Estimated by a model fitted to DFT

- orthorhombic PdGe(101)/hexagonal Zn(0001): surrogate r2SCAN+rVV10 work of separation 1.76 J/m^2
- P63/mmc CuS(0001) on Pm-3n Cr3Si(111): surrogate r2SCAN+rVV10 work of separation 3.99 J/m^2
- tetragonal Ni3P(101)/orthorhombic CaTi2O4(001): surrogate r2SCAN+rVV10 work of separation 2.3 J/m^2
- tetragonal TiAlN2(001) [rock salt (100)]/hexagonal Co(10-10): surrogate r2SCAN+rVV10 work of separation 3.35 J/m^2
- hexagonal Cd(0001)/triclinic Mg2V2O7(001): surrogate r2SCAN+rVV10 (remark: this method failed a lab check: work of separation) work of separation 0.49 J/m^2
- Pnnm Pd2B(110) on Pm-3n V3Sn(110): surrogate r2SCAN+rVV10 work of separation 4.31 J/m^2
- cubic BaSnO3(100)/tetragonal NiF2(100): surrogate r2SCAN+rVV10 work of separation 0.86 J/m^2
- orthorhombic YGe3(010)/trigonal Co2AlSi2(0001): surrogate r2SCAN+rVV10 work of separation 2.49 J/m^2
- Fm-3m Pt(100) on P63/mcm Zr5Al3C(0001): surrogate r2SCAN+rVV10 work of separation 5.57 J/m^2
- hexagonal HfB2(10-11)/L12 Ni3Si(111): surrogate r2SCAN+rVV10 work of separation 4.12 J/m^2
- cubic TiPtSn(100)/cubic perovskite RbCaF3(100): surrogate r2SCAN+rVV10 work of separation 0.76 J/m^2
- hexagonal AuSn(10-10)/trigonal Ti6O(10-10): surrogate r2SCAN+rVV10 work of separation 3.25 J/m^2
- tetragonal FePd(101)/tetragonal Ba4Sb2O(001): surrogate r2SCAN+rVV10 (remark: this method failed a lab check: work of separation) work of separation 1.31 J/m^2
- cubic HfO2(111)/orthorhombic OsAs2(010): surrogate r2SCAN+rVV10 work of separation 0.81 J/m^2
- tetragonal BaTiO3(100)/cubic Si(111): surrogate r2SCAN+rVV10 work of separation 1.97 J/m^2
- tetragonal GeO2(100)/cubic KCl(100): surrogate r2SCAN+rVV10 work of separation 0.35 J/m^2
- cubic ThN(111)/palmierite-type Ba3V2O8(0001): surrogate r2SCAN+rVV10 (remark: this method failed a lab check: work of separation) work of separation 0.9 J/m^2
- Im-3m V(111) on P63/mmc Nb2GaC(0001): surrogate r2SCAN+rVV10 work of separation 4.6 J/m^2
- Fm-3m YH2(110) on Pnma YF3(010): surrogate r2SCAN+rVV10 (remark: this method failed a lab check: work of separation) work of separation 0.97 J/m^2
- cubic RuSe2(100)/cubic BaZrO3(100): surrogate r2SCAN+rVV10 work of separation 0.75 J/m^2
- tetragonal CaMoO4(101)/trigonal MgBr2(0001): surrogate r2SCAN+rVV10 work of separation 0.26 J/m^2
- cubic SrMg(111)/tetragonal CoPt(100): surrogate r2SCAN+rVV10 work of separation 3.56 J/m^2
- monoclinic CuAl(001)/cubic PtAl(111): surrogate r2SCAN+rVV10 work of separation 3.48 J/m^2
- body-centered cubic Mo(110)/hexagonal LiO(10-12): surrogate r2SCAN+rVV10 (remark: this method failed a lab check: work of separation) work of separation 6.77 J/m^2